Compound; Space group; Case; Method; Remark; Result
CuHfSnO5; P1; O migration by the vacancy mechanism, charge: -2, path: the easiest; ML-HSE06 on a learned potential's paths; -; diffusion barrier 0.8 eV
Sc27PTe26; P-6m2; -; ML-r²SCAN; -; rigidity modulus 40 GPa
SrZrxSn1−xO3 (x = 0.25)/LaxY1−xScO3 (x = 0.5) interface, strained to Ba0.5Pb0.5TiO3 (001); -; -; an ML model of a dielectric-dependent hybrid+SOC; this method failed a lab check; valence band offset (SrZr0.25Sn0.75O3 relative to La0.5Y0.5ScO3) -0.8 eV
Li2Ti2Co2SiGe; F-43m; -; ML-r2SCAN+rVV10; -; m_h 1.6 m_0
monolayer ZrSe2 on CoSi2(111); -; -; ML-r2SCAN+rVV10; -; ideal work of separation (unrelaxed) 0.7 J/m2
LaAs3S6; P2_1/m; -; ML-r2SCAN+rVV10; -; m_h 1.3 m_0
amorphous Ge96Si4 oxynitride with 50% N; -; -; ML-r2SCAN+rVV10; a learned potential made the glass; formation energy -1.0 eV per atom
fcc Pt(110) grown on trigonal SiO2(10-11), lattice match 2; -; -; ML-r2SCAN+rVV10; this method failed a lab check; work of separation 1.9 J/m2
Zr3Co2Zn3; P-62m; -; ML-r²SCAN; -; electron-phonon resistivity at 300 K 57 μΩ·cm
monolayer SnSe on Pt(110); -; -; ML-r2SCAN+rVV10; -; ideal work of separation (unrelaxed) 3.3 J/m2
GeIrSe; P2_1; selenium-site fluorine; ML-HSE; further charges may be stable; charge-state transition level (+/0) referenced to the VBM 0.5 eV
Fe(110) on Li-ended LiAlO2(101) (γ-LiAlO2 structure); -; -; ML-r2SCAN+rVV10; this method failed a lab check; work of separation 1.0 J/m2
Sc2Ti2GeSi2Se; Pmmn; -; ML-r²SCAN; -; predicted band gap 0.0 eV
F-43m BAs(110) on P-4m2 AlInP2(100) [zincblende (110)]; -; -; ML-r2SCAN+rVV10 with HSE06 band edges; -; valence band offset (BAs relative to AlInP2) 0.9 eV
trigonal Co2AlSi2(11-20)/cubic CdTe(110); -; -; ML-r2SCAN+rVV10 with HSE06 band edges; this method failed a lab check; φ_Bn 0.1 eV
β-Al0.75Ga1.25O3/β-Al1.5Ga0.5O3 on β-Al0.5In0.5GaO3(010); -; -; an ML model of a dielectric-dependent hybrid+SOC; this method failed a lab check; valence band offset (β-Al0.75Ga1.25O3 relative to β-Al1.5Ga0.5O3) 0.2 eV